Estimates, from a fitted model

# ML-estimated Young's modulus [GPa]; ML-estimated formation enthalpy [eV/atom]
La1.85Sc0.15C2.946 116 -0.36